Estimates, from a fitted model

Columns: ML-estimated Vickers hardness H_V [GPa]; ML-estimated formation enthalpy [eV/atom]; ML-estimated Young modulus [GPa]; ML-estimated Debye temperature θ_D [K]
TbCrGaNi is 5.1, -0.41, 120, 310
W<sub>0.94</sub>Mo<sub>0.06</sub>C is 29.1, -0.22, 653, 660
In9 La1 Ni2 is 2.61, -0.31, 80, 210
orthorhombic Au4 Dy1 V1 (Pbam, orthorhombic) is 2.81, -0.44, 120, 200
Ge1 Sc2 is 5.7, -0.9, 140, 420
Ho2 O7 Pt2 is 12.5, -2.2, 230, 400
Ge3 Mo1 is 6.6, -0.13, 240, 450
Ta<sub>2.59</sub>Co<sub>0.41</sub> is 6.9, -0.06, 210, 260
Zr3Zn3N is 8.5, -0.8, 200, 370
Cs1 Li10 is 0.198, 0.01, 8, 220
Cr1 In1 is 2.90, 0.06, 120, 290
Br3 Pt7 is 1.54, -0.09, 63, 160
Mg<sub>0.75</sub>Ni<sub>0.25</sub>SiN<sub>2</sub>Yb<sub>0.02</sub>O<sub>0.03</sub> is 17.5, -1.3, 250, 790
YGa<sub>2.97</sub>Ni<sub>2.03</sub> is 6.6, -0.61, 160, 380
YbCu6.55Ga5.45 is 6.2, -0.27, 130, 320
Co2CuS3 is 3.06, -0.48, 100, 350